1. triclinic RbV<sub>3</sub>Sn<sub>8</sub>O<sub>24</sub> (space group P-1, No. 2): ML-r2SCAN+U bulk modulus 55 GPa
2. 1L WSSe (S side down)/Ti<sub>3</sub>C<sub>2</sub>Cl<sub>2</sub>: ML-r2SCAN+rVV10 with HSE06 band edges (remark: this method failed a lab check) electron barrier 0.62 eV
3. gold(100)/HfPdSn(100) interface: ML-r2SCAN+rVV10 with HSE06 band edges (remark: this method failed a lab check) electron barrier 0.18 eV
4. Ca4BiSb3 (space group Imma): ML-DFT-r2SCAN (remark: without LO-TO splitting) highest zone-center phonon frequency 198 cm⁻¹